Surrogate-model predictions

α-aluminium oxide [R3̄c, No. 167], Fe-on-Al substitution paired with a Fe-on-Al substitution
functional: ML-HSE
pairing energy for neutral defects (energy cost of separating the pair): 0.29 eV

HfO2 [Pca21], La on Hf's site next to W on Hf's site
functional: surrogate HSE
pairing energy for Fermi level in the middle of the gap (energy cost of separating the pair): 0.56 eV

monoclinic zirconium oxide [P2₁/c, No. 14], Li at an interstitial site paired with a Re-on-Zr substitution
functional: estimated HSE
pairing energy for (Re_{Zr}-Liᵢ)′′ formed from Re_{Zr}′′ + Liᵢ× (energy cost of separating the pair): 0.82 eV

4H-carborundum, Fe at an interstitial site paired with Cu at an interstitial site
functional: surrogate HSE
pairing energy for (Cuᵢ-Feᵢ)• formed from Cuᵢ• + Feᵢ× (energy cost of separating the pair): 0.53 eV

w-aluminium nitride, Li at an interstitial site paired with a Ta-on-Al substitution
functional: ML-estimated HSE
pairing energy for (Ta_{Al}-Liᵢ)•• formed from Ta_{Al}• + Liᵢ• (energy cost of separating the pair): -0.28 eV

wurtzite gallium mononitride, Ca-on-Ga substitution paired with a Ba-on-Ga substitution
functional: ML-HSE
pairing energy for neutral defects (energy cost of separating the pair): 0.88 eV

elemental silicon-I, Cr at an interstitial site paired with Se on a lattice site
functional: estimated HSE
pairing energy for (Se_{Si}-Crᵢ)•• formed from Se_{Si}• + Crᵢ• (energy cost of separating the pair): 0.2 eV

low quartz (silicon(IV) oxide), Na at an interstitial site paired with an O vacancy
functional: estimated HSE
pairing energy for Fermi level at the valence band maximum (energy cost of separating the pair): -1.63 eV

InGaZnO4 [P2/m], O on Zn's site next to Si on In's site, an ordered alloy
functional: ML-estimated HSE
pairing energy for (O_{Zn}-Si_{In})•• formed from O_{Zn}• + Si_{In}• (energy cost of separating the pair): 0.27 eV

2H-molybdenum(IV) sulfide [P6₃/mmc, No. 194], Mo vacancy paired with an As-on-S substitution
functional: ML-estimated HSE
pairing energy for (As_{S}-V_{Mo})′′′ formed from As_{S}′ + V_{Mo}′′ (energy cost of separating the pair): 0.29 eV

bixbyite In2O3 [Ia-3], Nb on In's site next to Zn on In's site
functional: ML-HSE
pairing energy for neutral defects (energy cost of separating the pair): 2.79 eV

rutile tin(IV) oxide [P4₂/mnm, No. 136], Y-on-Sn substitution paired with an As-on-Sn substitution
functional: ML-predicted HSE
pairing energy for (As_{Sn}-Y_{Sn})• formed from As_{Sn}• + Y_{Sn}× (energy cost of separating the pair): 0.66 eV